Machine-learning estimates, not calculations

Within surrogate HSE06, a nearest-neighbor pair of a Mn atom occupying an Al site and a C atom occupying a N site in wurtzite AlN (remark: shallow levels aren't counted) is found to have a ε(0/-1) above the valence band maximum of 2.3 eV.

Cu on Si's site next to Zr on Si's site in α-quartz SiO2 was studied in ML-predicted HSE06 (remark: shallow levels aren't counted), where its 0/-1 level relative to the VBM equals 1.56 eV.

Within ML-predicted HSE06, a Cu atom at an interstitial site beside Bi substituting for Si in diamond cubic Si (remark: shallow levels aren't counted) is found to have a +1/0 level, VBM-referenced of 0.81 eV.

A B atom occupying a Hf site paired with Ti on the Hf site in ferroelectric orthorhombic HfO2 was studied in ML-predicted HSE06 (remark: shallow levels aren't counted), where its ε(-3/-4) referenced to the valence band edge equals 5.62 eV.

Within ML-estimated HSE06, the Li_Al-P_Al complex in α-Al2O3 (remark: shallow levels aren't counted) is found to have a 0/-2 ionization level above the VBM of 5.76 eV.

Mn at an interstitial site next to Ni at an interstitial site in diamond-cubic Ge was studied in ML-predicted HSE06 (remark: shallow levels aren't counted), where its energy of the +2/+1 transition above the valence band top equals 0.15 eV.

N on Si's site next to Sc on Si's site in β-Si3N4 was studied in surrogate HSE06 (remark: shallow levels aren't counted), where its location of ε(-5/-6) above the valence band edge equals 5.71 eV.

Within surrogate HSE06, a Cl atom occupying a C site beside Al in place of one Si atom in 4H-SiC (remark: shallow levels aren't counted) is found to have a location of ε(-1/-2) above the valence band edge of 3.14 eV.

Within estimated HSE06, the B_Hf-N_O complex in Hf0.5Zr0.5O2 in hafnia's polar orthorhombic form, with Hf and Zr in alternate (001) planes (remark: shallow levels aren't counted) is found to have a +1/-2 level, VBM-referenced of 2.5 eV.

Within ML-predicted HSE06, Hf on Ga's site next to Ti on Ga's site in wurtzite GaN [P63mc] (remark: shallow levels aren't counted) is found to have a +2/+1 thermodynamic level (from VBM) of 2.32 eV.

A nearest-neighbor pair of a Ni interstitial and a P atom occupying a Si site in ZrSiO4 [I41/amd] was studied in ML-HSE06 (remark: shallow levels aren't counted), where its -1/-3 level relative to the VBM equals 6.1 eV.

Within ML-estimated HSE06, Ag substituting for Zn as a nearest neighbour of the Cd_Zn substitutional defect in wurtzite ZnO [P63mc] (remark: shallow levels aren't counted) is found to have a position of the 0/-1 level above the VBM of 1.24 eV.